ML estimates for real and hypothetical materials (not first-principles results):

crystal  theory  remark  elastic modulus [GPa]
amorphous Sn71Ge14Zn9Al6 oxide  ML-r2SCAN+rVV10  a learned potential made the glass  120
amorphous Ge16P16Se68  ML-r2SCAN+rVV10  a learned potential made the glass  14.4
amorphous Sn87Zr13 oxide  ML-r2SCAN+rVV10  a learned potential made the glass  130
amorphous La67Si33 oxide  ML-r2SCAN+rVV10  a learned potential made the glass  78
a-Ge$_{17}$Sb$_{7}$Se$_{39}$S$_{37}$  ML-r2SCAN+rVV10  a learned potential made the glass  13.4
amorphous Sb35Se32Te22S11  ML-r2SCAN+rVV10  a learned potential made the glass  20.1
amorphous 29.9In$_{2}$O$_{3}$-32.1ZnO-16.1Ga$_{2}$O$_{3}$-21.9SnO$_{2}$ (mol%)  ML-r2SCAN+rVV10  a learned potential made the glass  110
a-Ca$_{51}$Ti$_{35}$N$_{14}$  ML-DFT (r2SCAN)  a learned potential made the glass; the modulus is about 15% above a fully relaxed glass's  31.5
amorphous Ge25Se68Te7  ML-r2SCAN+rVV10  a learned potential made the glass  13.8
a-Si$_{0.94}$Al$_{0.06}$O$_{0.52}$N$_{0.966}$  ML-r2SCAN+rVV10  a learned potential made the glass  199
amorphous As39Si18Te43  ML-r2SCAN+rVV10  a learned potential made the glass  20.5
amorphous Si24Ge10Te37Se29  ML-r2SCAN+rVV10  a learned potential made the glass  15.7
Co$_{46}$Ta$_{29}$W$_{25}$ metallic glass  ML-DFT (r2SCAN)  a learned potential made the glass; the modulus is about 15% above a fully relaxed glass's  179
a-Sb$_{27}$As$_{29}$Se$_{33}$Te$_{11}$  ML-r2SCAN+rVV10  a learned potential made the glass  20.5
a-Ge$_{30}$S$_{56}$Se$_{14}$  ML-r2SCAN+rVV10  a learned potential made the glass  13.6
amorphous 65SiO$_{2}$-35TiO$_{2}$ (mol%)  ML-r2SCAN+rVV10  a learned potential made the glass  65
amorphous H61Si12C16N11 at 1.805 g/cm³  ML-r2SCAN+rVV10  a learned potential made the glass  59
Co$_{87}$B$_{9}$Nb$_{4}$ metallic glass  ML-DFT (r2SCAN)  a learned potential made the glass; the modulus is about 15% above a fully relaxed glass's  162
amorphous 65.3Al$_{2}$O$_{3}$-34.7SnO$_{2}$ (mol%)  ML-r2SCAN+rVV10  a learned potential made the glass  160
amorphous 89ZnO-11GeO$_{2}$ (mol%)  ML-r2SCAN+rVV10  a learned potential made the glass  86
amorphous 61.1TiO$_{2}$-22.2Nb$_{2}$O$_{5}$-16.7Ta$_{2}$O$_{5}$ (mol%)  ML-r2SCAN+rVV10  a learned potential made the glass  93
La$_{53}$Al$_{30}$Ti$_{17}$ metallic glass  ML-DFT (r2SCAN)  a learned potential made the glass; the modulus is about 15% above a fully relaxed glass's  42.4
a-Ag$_{36}$As$_{17}$Ge$_{6}$Se$_{41}$  ML-r2SCAN+rVV10  a learned potential made the glass  33.4
amorphous 55HfO$_{2}$-23ZrO$_{2}$-22SiO$_{2}$ (mol%)  ML-r2SCAN+rVV10  a learned potential made the glass  124